Neural-network predictions for known or invented materials (not calculations):

compound  space group  case  method  remark  result
PdSe(001) contacted by Au(111)  -  -  ML-r2SCAN+rVV10 with HSE06 band edges  this method failed a lab check  Schottky barrier Φ_n 0.2 eV
TaBeGa  C2/m  -  ML-r²SCAN  -  ħω_p 2.8 eV
SrNiF6(10-10)/Ca2Si(011) interface, lattice match 2  -  -  ML-r2SCAN+rVV10 with HSE06 band edges  -  valence band lineup (film measured from the substrate) -3.2 eV
CsGaH3(001)  C2/m  -  ML-r²SCAN  -  surface energy γ 0.1 J/m^2
ZnHfN2  R-3m  -  ML-r²SCAN  without LO-TO splitting  maximum zone-center phonon frequency (no LO-TO splitting) 665 cm-1
Ag3Sc(PO4)2(111)  C2/m  -  ML-r²SCAN  -  E_vac − E_VBM 5.9 eV
amorphous Fe86P9Co5  -  -  ML-r²SCAN  a learned potential made the glass  density 7.5 g/cm^3
ZrRuSi/BAs(110) Schottky contact  -  -  ML-r2SCAN with HSE06 band edges  this method failed a lab check  Schottky barrier Φ_n 1.5 eV
SrAl14TcO24  P-1  -  ML-HSE06  -  estimated energy band gap 3.5 eV
B-terminated TiB2(0001)–TiAl(101) interface  -  -  ML-r2SCAN+rVV10  this method failed a lab check  work of separation W_sep 5.4 J/m^2
AlCu7Si3S11  P2_1/m  sulfur vacancy (VS)  ML-r2SCAN with HSE06 band edges  further charges may be stable  acceptor level (0/1-) above E_v 1.9 eV
In0.6875Al0.3125P/In0.5Al0.5As0.0625P0.9375 interface grown on Al0.5625Ga0.4375Sb(001)  -  -  ML-HSE06 + spin-orbit coupling  this method failed a lab check  valence band lineup (first layer measured from the second layer) 0.0 eV
ZnFeO(PO4)  C2/c  -  ML-HSE06  -  ion-clamped dielectric constant 3.7
Hf3Ti3O2(001)  C2/m  -  ML-r²SCAN  -  work function 3.8 eV
TiSi  Pnma  -  ML-r2SCAN, from the Fermi surface  -  average Drude plasma frequency 2.5 eV
Sm26H18Mn4N20O10  P-1  -  ML-HSE06  4f levels left out  estimated energy band gap 1.7 eV
Si-terminated W5Si3(110)–Ag(111) interface  -  -  ML-r2SCAN+rVV10  this method failed a lab check  work of separation W_sep 2.0 J/m^2
MgHg2Se3(010)  Imm2  -  an ML model of the study of adsorption in HSE06 (starting from r2SCAN+rVV10's structures)  -  HSE06 adsorption energy of S 1.1 eV
RbTbS2  R-3m  at 300 K  ML-r2SCAN+rVV10  -  lattice contribution to thermal conductivity in the isotopically pure limit 4 W/m-K
Ir  Fm-3m  dilute Cu solute  ML-r²SCAN  -  ΔH_sol (elemental solute reference) 0.5 eV
ZrSiSe/monolayer BiOCl  -  -  ML-r2SCAN+rVV10  -  unrelaxed work of separation W_sep 0.2 J/m^2
a-SiO2/(Na,Ge)O_x/a-HfO2 (Na:Ge = 75:25 in the interlayer)  -  -  ML-r²SCAN  a learned potential made the glass; this method failed a lab check; the HfO2 is largely crystalline  V_th shift -1.22 V
Pt3SnBi2(0001)  P6_3/mmc  -  ML-RPBE  -  work function 3.9 eV
non-crystalline Se-As-Sb (39 at.% As and 14 at.% Sb, balance Se)  -  -  ML-r2SCAN+D3  a learned potential made the glass  per-atom formation energy 0.0 eV/atom